LaAl3Te6 (space group P21/c)
functional: ML-r²SCAN+rVV10
modulus of rigidity: 14.5 GPa